hexagonal Fe2Ni3O8 (space group #186), at a temperature of 300 K / ML-r2SCAN+U / isotopically pure lattice thermal conductivity 14.7 W m⁻¹ K⁻¹
BaTm2O4 (space group Pnma), at 300 K / ML-r2SCAN / isotopically pure lattice thermal conductivity 6.8 W m⁻¹ K⁻¹
Rb3K3P2 (space group P3m1), temperature: 300 / ML-r2SCAN / isotope-pure κph at T = 300 K, averaged over directions (BTE, r2SCAN) 0.51 W m⁻¹ K⁻¹
orthorhombic AuP14Pt6SnTe3Y (space group #62), at a temperature of 300 K / ML-r2SCAN / isotopically pure lattice thermal conductivity 5.2 W m⁻¹ K⁻¹
spinel nickel germanate, at a temperature of 300 K / ML-r2SCAN+U / isotopically pure lattice thermal conductivity 40 W m⁻¹ K⁻¹
orthorhombic BaCd2Ga2KTe8Tl (space group #16), temperature: 300 / ML-r2SCAN / isotope-pure κph at T = 300 K, averaged over directions (BTE, r2SCAN) 0.44 W m⁻¹ K⁻¹
tetragonal Na3Se4V (space group #121), at a temperature of 300 K / ML-r2SCAN+rVV10 / isotopically pure lattice thermal conductivity 0.55 W m⁻¹ K⁻¹
TlMg2InSe4 (space group Cm), at 300 K / ML-r2SCAN+rVV10 / isotopically pure lattice thermal conductivity 0.73 W m⁻¹ K⁻¹
InSnO3 (space group P-31m), at 300 K / ML-r2SCAN / isotopically pure lattice thermal conductivity 17.3 W m⁻¹ K⁻¹
Mg2GaPaN4 (space group Pmn21), at 300 K / ML-r2SCAN / isotopically pure lattice thermal conductivity 26.7 W m⁻¹ K⁻¹
rhombohedral CaO6P2 (space group #146), at a temperature of 300 K / ML-r2SCAN+rVV10 / isotopically pure lattice thermal conductivity 1.70 W m⁻¹ K⁻¹
orthorhombic AsBaBiSb2Sr5 (space group #62), at a temperature of 300 K / ML-r2SCAN+rVV10 / isotopically pure lattice thermal conductivity 0.81 W m⁻¹ K⁻¹